According to an ML model of the study of a defect (r²SCAN, against HSE06's band edges), the H_i defect in tetragonal Ag3TaTe4 in No. 121 (remark: further charges may be stable) has a defect formation energy at mid-gap under the most favorable growth conditions of 1.58 eV.